Estimated by a model fitted to DFT

ZrO2 (P42/nmc), vacancy-mediated zinc diffusion, tetragonal, on Zr's site, paired with a vacancy of Zr, charge -6 by ML-estimated r2SCAN → migration barrier 2.54 eV
bixbyite In2O3 (Ia-3), one K atom in an interstitial position and an interstitial F atom side by side by ML-predicted HSE06 → neutral-state association energy 2.3 eV
BeO (P63mc), bromine migration by the interstitial mechanism, wurtzite, charge -1 by ML-HSE06 → migration barrier 1.78 eV
BAs (F-43m), Ge_B-V_B pair with charge +2, zinc-blende by ML-estimated HSE06 → activation energy for migration 4.24 eV
wurtzite ZnO, interstitially diffusing Ni with charge +3 by ML-predicted r2SCAN → rate-limiting migration barrier 0.91 eV
4H-SiC, B_C-I_C complex by estimated HSE06 (remark: shallow levels aren't counted) → 0/-1 level, VBM-referenced 3.06 eV
monoclinic HfO2 (P21/c), Ta_Hf-Li_i pair by surrogate HSE06 → equilibrium binding energy at the conduction band's bottom 0.14 eV
wurtzite GaN, Na interstitial beside a V_Ga vacancy by estimated HSE06 → fixed-charge binding energy (q = +1) 1.01 eV
YOF, interstitially diffusing Ta in charge state +2, rhombohedral by surrogate HSE06 → activation energy for migration 1.84 eV
α-Al2O3, Ba_Al-In_Al complex by ML-HSE06 (remark: shallow levels aren't counted) → -1/-3 ionization level above the VBM 7.91 eV
Hf0.5Zr0.5O2 in hafnia's polar orthorhombic form, with Hf and Zr in alternate (001) planes, aluminum substituting for hafnium next to an In_Hf substitution by ML-estimated HSE06 (remark: shallow levels aren't counted) → ε(0/-2) referenced to the valence band edge 1.48 eV
zinc-blende ZnS, complex of an extra Na atom between lattice sites and Sn substituting for Zn at nearest-neighbour separation by surrogate HSE06 (remark: shallow levels aren't counted) → thermodynamic +1/-1 level above the valence band 2.83 eV
cuprite Cu2O, C_i defect paired with Ga at a site normally held by Cu at nearest-neighbour distance by estimated HSE06 → neutral-state association energy 1.58 eV
alpha-quartz SiO2, complex of calcium in place of one silicon atom and tin replacing a silicon atom by ML-HSE06 (remark: shallow levels aren't counted) → 0/-1 level relative to the VBM 2.84 eV
fluorite CaF2, complex of phosphorus replacing a fluorine atom and an extra, interstitial fluorine atom by ML-estimated HSE06 (remark: shallow levels aren't counted) → transition level above valence band (+1/0) 4.46 eV
wurtzite AlN (P63mc), Mn_Al substitutional defect immediately neighbouring Fe on the Al sublattice by estimated HSE06 → binding energy evaluated at the valence band's top -0.42 eV